Surrogate-model predictions

wurtzite AlN in P63mc, Zn on Al's site next to interstitial O
functional: ML-DFT-HSE06
binding energy (EF at the CBM, > 0 is attractive): -0.91 eV